Values estimated by a neural network

According to ML-r²SCAN, ErLuMg4S6 (space group P-3m1) has a plasma energy of 3.06 eV. According to ML-r2SCAN+rVV10, In$_3$TeSe$_3$ (space group No. 148) has a plasma energy of 2.35 eV. According to ML-r2SCAN+rVV10, BaSrSn$_2$Sb (space group No. 44) has a plasma energy of 2.58 eV. According to ML-r²SCAN, CuPdAg (space group No. 40) has a plasma energy of 6.21 eV.